## orthorhombic Sc₅ZrIr₆ [Immm, no. 71]
ML-r2SCAN results
cohesive energy per atom: 6.83 eV/atom

## tetragonal Ni₈Mn [I4/mmm, no. 139]
ML-r2SCAN results
cohesive energy per atom: 4.59 eV/atom

## tetragonal Ag₃Zn₂ [I4/mmm, no. 139]
ML-r2SCAN results
cohesive energy per atom: 2.31 eV/atom

## orthorhombic Rb₂Ca₃SeS₃ [Ibam, no. 72]
ML-r2SCAN+rVV10 results
cohesive energy per atom: 4.20 eV/atom

## cubic Mg₂CuPd [Fm3̄m, no. 225]
ML-r2SCAN results
cohesive energy per atom: 3.23 eV/atom

## orthorhombic thallic chloride (TlCl₃) [Pnma, no. 62]
ML-r2SCAN results
cohesive energy per atom: 2.31 eV/atom

## orthorhombic CaMg₄CN₂ [Amm2, no. 38]
ML-r2SCAN results
cohesive energy per atom: 3.72 eV/atom

## rhombohedral Lu₃Hf₂N₅ [R3̄m, no. 166]
ML-r2SCAN results
cohesive energy per atom: 6.98 eV/atom

## monoclinic KNaLaBiO₅ [C2, no. 5]
ML-r2SCAN results
cohesive energy per atom: 4.49 eV/atom

## FeGeF3 [R3c]
ML-r2SCAN results
cohesive energy per atom: 4.13 eV/atom

## trigonal Tl₆Bi₇Se₁₄ [P3̄m1, no. 164]
ML-r2SCAN+rVV10 results
cohesive energy per atom: 3.05 eV/atom

## rhombohedral La₃BP₄ [R3̄m, no. 166]
ML-r2SCAN+rVV10 results
cohesive energy per atom: 5.38 eV/atom

## cubic Ba₃Mg₃Cr₂Ru₃O₁₇ [Pn3̄m, no. 224]
ML-r2SCAN results
cohesive energy per atom: 5.28 eV/atom

## MgVO3 [R3c]
ML-r2SCAN results
cohesive energy per atom: 5.77 eV/atom

## tetragonal Y₅Au₂Ga [I4/mcm, no. 140]
ML-r2SCAN results
cohesive energy per atom: 4.50 eV/atom

## monoclinic RbCa(NH₂)₃ [C2/c, no. 15]
ML-r2SCAN results
cohesive energy per atom: 3.37 eV/atom